Values estimated by a neural network

Within ML-r²SCAN with HSE06 band edges, Mo3Ga on In2AsP(001) (remark: this method failed a lab check) is found to have a Schottky barrier height for electrons of 0.0 eV.

Within ML-r²SCAN with HSE06 band edges, ZnS (001) covered by ErS (remark: this method failed a lab check; 4f levels left out) is found to have a Schottky barrier height for electrons of 0.9 eV.

Within ML-r²SCAN with HSE06 band edges, TaRu on ZnSe(110) (remark: this method failed a lab check) is found to have a Schottky barrier height for electrons of 0.7 eV.

β-Ga₂O₃ (100) covered by VNi₃ was studied in ML-r²SCAN with HSE06 band edges (remark: this method failed a lab check), where its Schottky barrier height for electrons equals 0.3 eV.

Ni2Ge on diamond(001) was studied in ML-r²SCAN with HSE06 band edges (remark: this method failed a lab check), where its Schottky barrier height for electrons equals 4.5 eV.

ZnO (10-10) covered by ZrSi₂ was studied in ML-r²SCAN with HSE06 band edges (remark: this method failed a lab check), where its Schottky barrier height for electrons equals -0.3 eV.

Within ML-r²SCAN with HSE06 band edges, ZrPt3 on InGaAs2(110) (remark: this method failed a lab check) is found to have a Schottky barrier height for electrons of -0.1 eV.

Within ML-r²SCAN with HSE06 band edges, GaN (10-10) covered by RhSi (remark: this method failed a lab check) is found to have a Schottky barrier height for electrons of 0.9 eV.

Within ML-r²SCAN with HSE06 band edges, GaN (0001) covered by PtGe₂ (remark: this method failed a lab check) is found to have a Schottky barrier height for electrons of 1.2 eV.

Within ML-r²SCAN with HSE06 band edges, HfGe on GaN(0001) (remark: this method failed a lab check) is found to have a Schottky barrier height for electrons of 0.7 eV.

O-terminated diamond (110) covered by MgGa₂ was studied in ML-r²SCAN with HSE06 band edges (remark: this method failed a lab check), where its Schottky barrier height for electrons equals 3.8 eV.

CdZnTe₂ (001) covered by Rh₂Sn was studied in ML-r²SCAN with HSE06 band edges (remark: this method failed a lab check), where its Schottky barrier height for electrons equals 0.8 eV.